# Estimates from a network trained on simulations for known or invented materials (not simulated directly)

## 1T-TaSe<sub>2</sub>/single-layer PtTe<sub>2</sub> contact
ML-r²SCAN+rVV10 results
ideal work of separation (unrelaxed): 0.31 J/m2

## CrRuP (Pnma), (010) surface plane
ML-DFT (r2SCAN) results
surface energy: 2.09 J/m2